# Predictions of a model fitted to DFT for materials that may not exist (not first-principles results)

Formula, Symmetry, Case, Theory, Remark, Result
"Pt3Pd/a-HfO2 gate stack, with 2 O/nm² at the interface", -, -, ML-DFT-r2SCAN, a learned potential made the glass, rigid work of separation 1.9 J/m2
Ru(0001) on OsB2(110) (ruthenium diboride structure), -, -, ML-r²SCAN+rVV10, this method failed a lab check, interfacial work of separation 4.8 J/m2
bcc W, -, V at infinite dilution, ML-DFT-r2SCAN, -, solution energy referenced to the solute's elemental chemical potential -0.4 eV
Fd-3m ZrW2(100) on P-3m1 Ag2BaS2(0001), -, -, ML-r²SCAN+rVV10 with HSE06 band edges, this method failed a lab check, n-type Schottky barrier height 0.0 eV
AgPd3Mg4, R-3m, -, ML-DFT-r2SCAN, -, Drude plasma frequency 7.4 eV
film of CdSiAs2(110) [I-42d] on MoSe2(0001) [P63/mmc], -, -, ML-r²SCAN+rVV10 with HSE06 band edges, -, valence band offset of CdSiAs2 with respect to MoSe2 0.0 eV
amorphous As25Si7S68, -, -, ML-r²SCAN+D3, a learned potential made the glass, energy of formation -0.2 eV/atom
P2O3, P21/c, P on O's site, ML-r²SCAN+rVV10 with HSE06 band edges, further charges may be stable, transition level ε(0/-) measured from the VBM 2.3 eV
"ScAs on Si(110), with segregated Pt", -, -, ML-r²SCAN with HSE06 band edges, this method failed a lab check, n-type Schottky barrier height 0.6 eV
GaHgTlF6, P312, -, ML-DFT-r2SCAN, -, predicted band-gap energy 3.2 eV
Tc3Si/a-ZrO2 gate stack, -, -, ML-DFT-r2SCAN, a learned potential made the glass, rigid work of separation 2.1 J/m2
NiAs2P, I-42d, (111) face, ML-r²SCAN+rVV10, -, surface energy σ 0.7 J/m2